ML-r2SCAN gives a Be$_{5}$Au contact to BAs(110) an interfacial energy of 1.2 J/m2.
ML-r2SCAN predicts that Ta2AlC on CdZnTe2(001) has an interfacial energy of 0.7 J/m2.
ML-r2SCAN gives an AuAl$_{2}$ contact to GaAs(110) an interfacial energy of 0.9 J/m2.
ML-r2SCAN gives a ZrN contact to CdS(0001) an interfacial energy of 0.3 J/m2.
ML-r2SCAN gives an YIr contact to Ga$_{2}$AsSb(110) an interfacial energy of -0.2 J/m2.
ML-r2SCAN gives an AuSb$_{2}$ contact to AlN(10$\bar{1}$0) an interfacial energy of 2.1 J/m2.
ML-r2SCAN predicts that a PdH contact to Si(111), with segregated Ag has an interfacial energy of -0.5 J/m2.
ML-r2SCAN gives a TiNiGa contact to 3C-SiC(100) an interfacial energy of 1.8 J/m2.
ML-r2SCAN predicts that a ScNiGa$_{2}$ contact to ZnS(001) has an interfacial energy of -0.1 J/m2.
ML-r2SCAN gives a MgAu contact to Si(110), with segregated W an interfacial energy of 1.1 J/m2.
ML-r2SCAN predicts that a LaRh$_{2}$ contact to BeTe(110) has an interfacial energy of -0.3 J/m2.
ML-r2SCAN gives a PtTe contact to 6H-SiC(0001) an interfacial energy of 0.8 J/m2.
ML-r2SCAN predicts that Ni2Si on SiGe(110) has an interfacial energy of 1.2 J/m2.
ML-r2SCAN predicts that a LaNi$_{3}$ contact to GaP(100) has an interfacial energy of -1.2 J/m2.
ML-r2SCAN predicts that a Hf$_{2}$Ga contact to CdSe(000$\bar{1}$) has an interfacial energy of -0.3 J/m2.
ML-r2SCAN predicts that a ScPd$_{3}$ contact to diamond(100) has an interfacial energy of 4.2 J/m2.
ML-r2SCAN predicts that an Au$_{2}$Pb contact to Si(100), with segregated In has an interfacial energy of 0.4 J/m2.
ML-r2SCAN gives Y5Ge3 on Si(110) an interfacial energy of 0.3 J/m2.
ML-r2SCAN predicts that an IrSn$_{2}$ contact to GaN(0001) has an interfacial energy of 1.7 J/m2.
ML-r2SCAN predicts that ScNi2 on GaAs(001) has an interfacial energy of 0.1 J/m2.
ML-r2SCAN gives Au3Cu on c-BN(110) an interfacial energy of 3.8 J/m2.
ML-r2SCAN gives TaGe2 on InAlAs2(001) an interfacial energy of 1.2 J/m2.
ML-r2SCAN predicts that Be4B on GaN(10-10) has an interfacial energy of 0.7 J/m2.
ML-r2SCAN predicts that WIr3 on AlGaN2(10-10) has an interfacial energy of 2.7 J/m2.